A fitted model's guesses for possibly hypothetical materials (not first-principles results):

Q: What does ML-r2SCAN+rVV10 give for amorphous In33Cu23Te44 (remark: a learned potential made the glass)?
A: The gravimetric density is 6.15 g cm⁻³.

Task: estimate the ML-r2SCAN+rVV10 result for non-crystalline Ga$_{0.44}$Zn$_{0.29}$Al$_{0.27}$O$_{1.35}$ (remark: a learned potential made the glass).
Answer: gravimetric density 4.67 g cm⁻³

Q: What does ML-r2SCAN+rVV10 give for non-crystalline Si$_{0.59}$B$_{0.36}$Ti$_{0.05}$O$_{1.82}$ (remark: a learned potential made the glass)?
A: The gravimetric density is 2.13 g cm⁻³.

Task: estimate the ML-r2SCAN+rVV10 result for non-crystalline S$_{0.48}$In$_{0.27}$Te$_{0.13}$Si$_{0.12}$ (remark: a learned potential made the glass).
Answer: gravimetric density 4.15 g cm⁻³

Task: estimate the ML-r2SCAN+rVV10 result for non-crystalline Se$_{0.67}$Ga$_{0.28}$Ge$_{0.05}$ (remark: a learned potential made the glass).
Answer: gravimetric density 4.56 g cm⁻³

Task: estimate the ML-r2SCAN+rVV10 result for non-crystalline Ge$_{0.39}$Te$_{0.33}$Se$_{0.2}$Y$_{0.08}$ (remark: a learned potential made the glass).
Answer: gravimetric density 5.22 g cm⁻³

Task: estimate the ML-r2SCAN+rVV10 result for non-crystalline tellurium aluminum hafnium silicon oxynitride (Te$_{0.46}$Al$_{0.25}$Hf$_{0.2}$Si$_{0.09}$O$_{0.495}$N$_{0.92}$) (remark: a learned potential made the glass).
Answer: gravimetric density 5.78 g cm⁻³

Q: What does ML-r2SCAN+rVV10 give for non-crystalline In$_{0.52}$Ta$_{0.32}$Sn$_{0.16}$O$_{1.9}$ (remark: a learned potential made the glass)?
A: The gravimetric density is 7.33 g cm⁻³.

Task: estimate the ML-DFT-r2SCAN result for a-Ti$_{0.62}$Nb$_{0.22}$B$_{0.16}$ (remark: a learned potential made the glass).
Answer: gravimetric density 5.54 g cm⁻³

Q: What does ML-r2SCAN+rVV10 give for amorphous Fe44La27Ge16Hf13 oxide (remark: a learned potential made the glass)?
A: The gravimetric density is 6.04 g cm⁻³.

Task: estimate the ML-r2SCAN+rVV10 result for non-crystalline Hf$_{0.53}$La$_{0.29}$Al$_{0.18}$O$_{1.77}$ (remark: a learned potential made the glass).
Answer: gravimetric density 7.50 g cm⁻³

Task: estimate the ML-r2SCAN+rVV10 result for non-crystalline Al$_{0.48}$Sc$_{0.28}$Ta$_{0.24}$O$_{1.74}$ (remark: a learned potential made the glass).
Answer: gravimetric density 4.98 g cm⁻³